According to ML-r2SCAN, the Sc2Ga4O9 (21-30) surface [P63/mcm] has a surface energy per unit area of 1.31 J/m^2. According to ML-r2SCAN, the CaHgTi2O6 (102) surface [I-42m] has a surface energy per unit area of 1.01 J/m^2. According to ML-r2SCAN, the V3GaC (110) surface [Cmcm] has a surface energy per unit area of 2.55 J/m^2. At the ML-r2SCAN level, the Ag16Ga15TlTe24S8 (112) surface [P1] shows a surface energy per unit area of 0.31 J/m^2.